Estimated by a model fitted to DFT

{"formula": "ZrB2(10-11) covered by Th(111)", "xc": "ML-r2SCAN+rVV10", "work of separation per unit area [J m⁻²]": 2.95}
{"formula": "B6P(01-12) covered by Ti2AlN(0001)", "xc": "ML-r2SCAN+rVV10", "remark": "this method failed a lab check: work of separation", "work of separation per unit area [J m⁻²]": 5.24}
{"formula": "KAuO2(001) covered by NbAs(103)", "xc": "ML-r2SCAN+rVV10", "remark": "this method failed a lab check: work of separation", "work of separation per unit area [J m⁻²]": 0.37}
{"formula": "KH(110) covered by TbMg(110)", "xc": "ML-r2SCAN+rVV10", "remark": "this method failed a lab check: work of separation", "work of separation per unit area [J m⁻²]": 0.84}
{"formula": "Fm-3m Al(100) on Pm-3m TiRe(111)", "xc": "ML-r2SCAN+rVV10", "work of separation per unit area [J m⁻²]": 4.87}
{"formula": "P4/mmm FeNi(100) on Cmcm CsCuO(010)", "xc": "ML-r2SCAN+rVV10", "remark": "this method failed a lab check: work of separation", "work of separation per unit area [J m⁻²]": 0.49}
{"formula": "Co3O4(100) covered by MnAs(10-10)", "xc": "ML-r2SCAN+rVV10", "remark": "this method failed a lab check: work of separation", "work of separation per unit area [J m⁻²]": 2.36}
{"formula": "WC(10-11) covered by BaNbO3(111)", "xc": "ML-r2SCAN+rVV10", "work of separation per unit area [J m⁻²]": 2.94}
{"formula": "wurtzite-structured GaN(10−10)–Mg(0001) interface", "xc": "ML-r2SCAN+rVV10", "remark": "this method failed its lab check", "interface separation energy [J m⁻²]": 1.6}
{"formula": "SrZnF4(001) covered by YSe(100)", "xc": "ML-r2SCAN+rVV10", "remark": "this method failed a lab check: work of separation", "work of separation per unit area [J m⁻²]": 0.93}
{"formula": "CuPd(110) on Ti2N(110) (anti-rutile structure)", "xc": "ML-r2SCAN+rVV10", "remark": "this method has passed no lab check, and failed one on pairs that react", "interface separation energy [J m⁻²]": 3.66}
{"formula": "ZrIr3(111) covered by V3Sn(110)", "xc": "ML-r2SCAN+rVV10", "work of separation per unit area [J m⁻²]": 5.34}